Estimates, from a fitted model

For each compound: ML-estimated enthalpy of formation from the elements [eV/atom]; ML-estimated indentation hardness [GPa]
Nb2VCo2HO10 | -2.22 6.6
TbYb2TeBrCl6 | -2.34 1.8
Sr2Ni3B6H28 | -0.22 2.1
TiBeO3 | -3.19 10
HfZnGeO5 | -2.63 7.4
Se3Bi | -0.22 1.0
Mn2Te4O11 | -1.41 3.9
BaAsF7 | -2.98 1.7
Hf0.03Ta0.97C0.996 | -0.75 18
Li16.42Si3.68Ge0.32 | -0.25 2.5
LaO | -3.13 5.0
TiPt2In (Fm-3m, No. 225) | -0.69 3.7
ZrS2O6 | -2.13 4.2
BaMn2FeTe3O12 | -1.76 6.7
EuNi13 | -0.09 2.8
SnV2O7 | -2.19 4.7
La3Ru | -0.26 1.7
CdClF (P4/nmm) | -1.90 0.79
Nd1.75Bi0.25TeO2 | -2.87 4.2
ordered Mg0.5Zn0.5 | -0.12 2.4
dinickel germanide (I4/mmm, No. 139) | -0.30 3.8
ScFe5Sn3F30 | -2.75 2.8
Sr7Al10 | -0.27 3.6
Eu4WCuAu2O13 | -2.29 7.3